1. Mn4Nb3Co2B6 (space group P2/m, No. 10): ML-r2SCAN ρ_calc 7.5 g/cm3
2. CsZnVO4 (space group P2_1, No. 4): ML-r2SCAN ρ_calc 4.2 g/cm3